Task: estimate the ML-DFT (r2SCAN) result for aluminum tantalum oxynitride glass (Ta/(Al+Ta) = 0.26, N/(N+O) = 0.42) (remark: a learned potential made the glass).
Answer: static dielectric constant 13.0

Q: What does ML-DFT (r2SCAN) give for a neutral selenium-site vacancy in Cd2Sr3P2Se2 in R-3m, no. 166 (Se-rich)?
A: The formation energy is 5.11 eV.

Q: What does ML-r2SCAN+rVV10 give for hexagonal Ru (10-10) grown on orthorhombic YCuS2 (100) (remark: this method failed a lab check)?
A: The work of separation is 2.06 J/m².

Task: estimate the ML-DFT (r2SCAN) result for SnNiTi in F-43m, no. 216.
Answer: static dielectric constant 28.8

Q: What does ML-r2SCANh give for Zn2CaO3 in Immm, no. 71?
A: The electronic permittivity is 4.01.

Task: estimate the ML-r2SCAN+rVV10 result for PtBa5Se4 in P63mc, no. 186.
Answer: electron effective mass 0.89 electron masses

Task: estimate the ML-r2SCAN with HSE06 band edges result for NbAl3 in contact with Si (001), with segregated N (remark: this method failed a lab check).
Answer: electron barrier 0.41 eV

Task: estimate the ML-DFT (r2SCAN) result for B0.71Si0.29O1.65 glass (remark: a learned potential made the glass).
Answer: static dielectric constant 3.64

Q: What does ML-GW (G0W0 from HSE06) give for TiHf2O6 in P42/mnm?
A: The predicted band gap is 5.05 eV.

Task: estimate the ML-r2SCAN+rVV10 with HSE06 band edges result for cubic CaS (100) covered by fcc Cu (111), coincidence cell 2 (remark: this method failed a lab check).
Answer: electron barrier 0.88 eV

Q: What does ML-DFT (r2SCAN) give for Y2NiGa7 in P4mm?
A: The predicted band gap is 0.00 eV.

Q: What does ML-DFT (r2SCAN) give for AlBiGeO5 in Pbam, no. 55?
A: The static dielectric constant is 24.0.

Task: estimate the ML-DFT (r2SCAN) result for La4Rh in Pm.
Answer: plasma frequency 1.73 eV

Task: estimate the ML-DFT (r2SCAN) result for GaRh2Ce2 in C2/c, no. 15.
Answer: predicted band gap 0.00 eV

Task: estimate the ML-DFT (r2SCAN) result for arsenic dissolved at low concentration in fcc Pt.
Answer: heat of solution from its element 0.24 eV

Q: What does ML-DFT (r2SCAN) give for a (211)-oriented surface of VK6O5Br in F-43m, no. 216?
A: The surface energy is 0.33 J/m².

Task: estimate the ML-r2SCAN with HSE06 band edges result for YIr in contact with ZnO (000-1) (remark: this method failed a lab check).
Answer: electron barrier 0.05 eV

Task: estimate the ML-r2SCAN+rVV10 with HSE06 band edges result for the orthorhombic InBr (010)/monoclinic Ga2Se3 (010) interface.
Answer: valence offset (film less substrate) 0.58 eV

Q: What does ML-DFT (r2SCAN) give for amorphous HfO2 with a crystalline MoV metal gate (remark: a learned potential made the glass; this method failed a lab check)?
A: The effective work function is 3.93 eV.

Q: What does ML-r2SCAN+rVV10 give for a (001)-oriented surface of TaAsO4 in Pna21, no. 33?
A: The surface energy is 0.74 J/m².

Q: What does ML-DFT (r2SCAN) give for the (100) surface of CdAl2S4 in I-4 (from the bulk band edges)?
A: The ionization energy is 7.77 eV.

Q: What does ML-DFT (r2SCAN) give for Li3YInAg3S6 in P-1?
A: The hole mass is 0.98 m_e.

Task: estimate the ML-HSE06 + SOC result for a ZnSe/In0.0625Al0.4375Ga0.5As heterostructure, strained to GaAs (001) (remark: this method failed a lab check).
Answer: hole barrier from the first layer into the second -0.73 eV

Task: estimate the ML-DFT (r2SCAN) result for TaIr in contact with Ge (001).
Answer: interface energy 1.12 J/m²